Source of all values: a machine-learned model estimating the named method's output, not calculations or measurements. Some random noise has been added.

The estimated HSE result for the trapping energy (energy released when the neutral cluster binds one more neutral interstitial) of the defect in diamond cubic Si (Fd-3m) made by adding a single fluorine interstitial to a single SbV defect is 2.79 eV.
For the Ag-S pair (Ag_i–S_i) in Ge (germanium), the estimated HSE complex binding energy (neutral pair from neutral constituents, energy cost of separating the pair) is 1.1 eV.
The table lists the estimated HSE binding energy E<sub>b</sub> (energy released on pairing) for neutral pair from neutral constituents for Ru in an interstitial position next to a substitutional Sb atom in Ge as about 0.2 eV.
Next is the Y-Cu pair (Y_{Si}–Cu_{Si}) in diamond cubic Si, where estimated HSE puts the E_bind for neutral pair from neutral constituents (isolated defects minus complex) at 2.0 eV.
System: Ba on Ge's site next to interstitial vanadium in diamond-cubic Ge (Fd-3m); functional: estimated HSE; binding energy (positive if they attract) (between neutral defects): 2.25 eV.
Evaluating the total neutral-cluster binding energy for a vacancy decorated with two C and two B on adjacent substitutional sites in diamond-cubic Ge (Fd-3m) with estimated HSE gives about 0.4 eV.
The total cluster binding energy that estimated HSE assigns to the Se2InV complex in diamond-cubic Ge (Fd-3m) (remark: all defects neutral) is about 5.2 eV.
In this work, the binding energy of the complex (> 0 is attractive) for neutral pair from neutral constituents for a ruthenium atom occupying a germanium lattice site neighboring a lanthanum atom occupying a silicon lattice site in zinc-blende Si0.5Ge0.5 (chemically ordered alloy) at the estimated HSE level is 1.77 eV.
If estimated HSE is used for an extra silver atom between lattice sites bound to a dopant-vacancy complex of composition Sb4V in diamond-cubic Ge (Fd-3m), the resulting interstitial binding energy (relative to the existing neutral cluster and a distant neutral interstitial, positive if bound) is 2.2 eV.
